- triclinic Cs₂MoI₅Cl (P1̄): ML-r2SCAN+U+rVV10 hole effective mass 1.49 m₀
- monoclinic Sr₄Li₄UTeO₁₂ (C2/m): ML-DFT-r2SCAN hole effective mass 3.4 m₀
- monoclinic Sr₂MgTi₂O₇ (Cm): ML-DFT-r2SCAN hole effective mass 2.32 m₀
- rhombohedral CaZn₂TeO₆ (R3): ML-DFT-r2SCAN hole effective mass 5.3 m₀
- LaOsF5 (Cmcm): ML-DFT-r2SCAN hole effective mass 9.0 m₀
- monoclinic Ni₇Mn₂₃O₄₀ (C2): ML-r2SCAN+U hole effective mass 4.3 m₀
- orthorhombic Na₂HgCl₂F₂ (Pbam): ML-DFT-r2SCAN hole effective mass 2.94 m₀
- monoclinic MgAl₂Se₄ (Pc): ML-r2SCAN+rVV10 hole effective mass 1.94 m₀